These calculated values have been blurred a little, so none is exact.

The value we adopt for the approximate r²SCAN+rVV10 with HSE06 band edges conduction band offset of the film with respect to the substrate of F-43m CdSe(110) on R32 Ga7Te10(01-12) is about -1.08 eV.
The approximate r²SCAN+rVV10 with HSE06 band edges conduction band offset of the film with respect to the substrate for BeO (0001)A [P6$_{3}$mc] covered by LaGaO$_{3}$ (110) [Pnma] is about -0.6 eV.
As for GeTe (100) [Fm-3m] covered by GaN (110) [F-43m], the conduction band offset of the film with respect to the substrate with approximate r²SCAN+rVV10 with HSE06 band edges comes out at about -0.1 eV.
Note that the approximate r²SCAN+rVV10 with HSE06 band edges conduction band offset of the film with respect to the substrate for ScN (100) [Fm-3m] covered by YVO$_{4}$ (110) [I4$_{1}$/amd] is -0.9 eV.
If approximate r²SCAN+rVV10 with HSE06 band edges is used for ZnSnP$_{2}$ (100) [I-42d] covered by ZnGa$_{2}$O$_{4}$ (100) [Fd-3m], the resulting conduction band offset of the film with respect to the substrate is 0.28 eV.
Our approximate r²SCAN+rVV10 with HSE06 band edges estimate of the conduction band offset of the film with respect to the substrate for CaTe (100) [Fm-3m] covered by BaHBr (001) [P4/nmm] is about 0.14 eV.
